{"compound": "Nb2SnC (niobium tin carbide)", "space_group": "P63/mmc", "system": "(10-11) facet", "method": "ML-BEEF-vdW, on RPBE's structures", "E_ads of OOH (BEEF-vdW) [eV]": 2.05}
{"compound": "Hf2PdPt", "space_group": "Amm2", "system": "(010) facet", "method": "ML-RPBE", "ΔE_H (RPBE) [eV]": -0.65}
{"compound": "WTa", "space_group": "Cmmm", "system": "(001) facet", "method": "ML-BEEF-vdW, on RPBE's structures", "adsorption energy ΔE_O calculated with the BEEF-vdW functional [eV]": -2.16}
{"compound": "ZrPtGa", "space_group": "P-62c", "system": "(10-10) surface", "method": "ML-RPBE", "CH3 adsorption energy using the revised PBE functional of Hammer, Hansen and Nørskov [eV]": 0.16}
{"compound": "LuHfGaRu3", "space_group": "Amm2", "system": "(001) facet", "method": "ML-RPBE", "ΔE_N (RPBE) [eV]": -0.64}
{"compound": "NiPt2Se2", "space_group": "C2", "system": "(100) facet", "method": "ML-RPBE", "OOH adsorption energy using the revised PBE functional of Hammer, Hansen and Nørskov [eV]": 4.26}
{"compound": "Mg6Cd9Sn4", "space_group": "P63/mmc", "system": "(20-21) facet", "method": "an ML model of the study of adsorption in HSE06 (starting from r2SCAN's structures)", "HSE06 adsorption energy of O [eV]": -0.94}
{"compound": "YHfHgGePd2", "space_group": "P-3m1", "system": "(02-21) facet", "method": "ML-DFT (r2SCAN)", "CH3 adsorption energy (r2SCAN) [eV]": 0.14}
{"compound": "HfS (hafnium monosulfide)", "space_group": "Fm-3m", "system": "(111) facet", "method": "ML-DFT (r2SCAN)", "H adsorption energy (r2SCAN) [eV]": -0.72}
{"compound": "CaGa2Te4", "space_group": "Pnma", "system": "(100) surface", "method": "an ML model of the study of adsorption in HSE06 (starting from r2SCAN's structures)", "energy of adsorption of H2O from the Heyd–Scuseria–Ernzerhof (HSE06) functional [eV]": -0.75}
{"compound": "Y3Al3ZnPd8Rh", "space_group": "P-3", "system": "(0001) surface", "method": "ML-RPBE", "ΔE_H (RPBE) [eV]": -0.38}
{"compound": "Te2Al5", "space_group": "P63/mmc", "system": "(10-12) facet", "method": "ML-RPBE", "ΔE_N (RPBE) [eV]": -0.82}
{"compound": "Ti3TaMo2B4", "space_group": "Amm2", "system": "(122) facet", "method": "ML-BEEF-vdW, on RPBE's structures", "adsorption energy ΔE_N calculated with the BEEF-vdW functional [eV]": -2.36}
{"compound": "Ti6Bi2N", "space_group": "P-3m1", "system": "(10-10) facet", "method": "ML-DFT (r2SCAN)", "N adsorption energy (r2SCAN) [eV]": -3.03}
{"compound": "InTiN2", "space_group": "P4/nmm", "system": "(112) surface", "method": "ML-DFT (r2SCAN)", "F adsorption energy (r2SCAN) [eV]": -1.65}
{"compound": "FeCuRhO6", "space_group": "P321", "system": "(10-10) facet", "method": "ML-RPBE", "ΔE_O (RPBE) [eV]": 2.73}
{"compound": "RhPdB", "space_group": "Fdd2", "system": "(010) facet", "method": "an ML model of the study of adsorption in HSE06 (starting from r2SCAN's structures)", "HSE06 adsorption energy of H [eV]": -0.55}
{"compound": "Tb8Nd4NbBiO22", "space_group": "Cc", "system": "(20-1) facet", "method": "an ML model of the study of adsorption in HSE06+D4 (starting from r2SCAN's structures)", "hydrogen adsorption energy E_ads at the HSE06-D4 level [eV]": -0.13}
{"compound": "Sc5Ge4", "space_group": "Pnma", "system": "(101) facet", "method": "ML-RPBE", "ΔE_H (RPBE) [eV]": -0.90}
{"compound": "Co12Pt17", "space_group": "I-43m", "system": "(100) surface", "method": "ML-DFT (r2SCAN)", "O adsorption energy (r2SCAN) [eV]": 0.54}
{"compound": "Sn2MoO5", "space_group": "C2/m", "system": "(110) facet", "method": "an ML model of the study of adsorption in HSE06+D4 (starting from r2SCAN's structures)", "E_ads of OH (HSE06+D4) [eV]": 1.31}
{"compound": "Y5Hf5In2Te8", "space_group": "R-3m", "system": "(01-12) facet", "method": "ML-RPBE", "ΔE_N (RPBE) [eV]": -1.68}
{"compound": "HoBO3", "space_group": "R-3c", "system": "(11-26) facet", "method": "an ML model of the study of adsorption in HSE06 (starting from r2SCAN's structures)", "energy of adsorption of H2O from the Heyd–Scuseria–Ernzerhof (HSE06) functional [eV]": -0.98}
{"compound": "Y2Ni2Se", "space_group": "R-3m", "system": "(10-17) surface", "method": "ML-DFT (r2SCAN)", "H adsorption energy (r2SCAN) [eV]": -0.90}
{"compound": "Ca2Cd6Ge2Sb3Au3S16", "space_group": "P21", "system": "(100) facet", "method": "ML-RPBE", "ΔE_Cl (RPBE) [eV]": -0.21}
{"compound": "Cr3N", "space_group": "P-6m2", "system": "(0001) facet", "method": "ML-RPBE", "ΔE_N (RPBE) [eV]": -1.56}
{"compound": "Y2GaAlGe", "space_group": "Pmmn", "system": "(100) facet", "method": "an ML model of the study of adsorption in HSE06 (starting from r2SCAN's structures)", "HSE06 adsorption energy of O [eV]": -2.11}
{"compound": "Na6GaGe2", "space_group": "R-3m", "system": "(10-17) facet", "method": "ML-DFT (r2SCAN)", "N adsorption energy (r2SCAN) [eV]": 0.30}
{"compound": "YGeSb", "space_group": "Cmcm", "system": "(130) facet", "method": "ML-RPBE", "ΔE_O (RPBE) [eV]": -1.20}
{"compound": "Rb2MoS4 (dirubidium tetrathiomolybdate)", "space_group": "Pnma", "system": "(001) facet", "method": "ML-RPBE", "ΔE_N (RPBE) [eV]": 2.15}
{"compound": "BaIrGa4", "space_group": "Pmma", "system": "(001) facet", "method": "ML-RPBE", "ΔE_C (RPBE) [eV]": 3.18}
{"compound": "Al3Cr8VTe18", "space_group": "P-31m", "system": "(2-1-12) surface", "method": "ML-RPBE", "CO adsorption energy using the revised PBE functional of Hammer, Hansen and Nørskov [eV]": -0.74}